Compound  Theory  Remark  φBn [eV]
YH2/Si(111) interface, with Sb segregation  ML-r²SCAN with HSE06 band edges  this method failed a lab check  0.20